Formula, Space group, Case, Method, Defect formation enthalpy ΔHf [eV]
Rh2AlTe, P21/c, "neutral Al vacancy, Al-rich", ML-r2SCAN meta-GGA, 3.16
monoclinic Hf5NbV2N8, No. 8, "Vac_N^0 defect, N-rich conditions", ML-r2SCAN meta-GGA, 2.39
rhombohedral TiBO3 (titanium borate), No. 167, "V_B^0 defect, B-rich conditions", ML-r²SCAN+U, 3.50
tetragonal Li6Ho3SbTe9, No. 107, "V_Te^0 defect, Te-rich conditions", ML-r²SCAN+rVV10, 2.27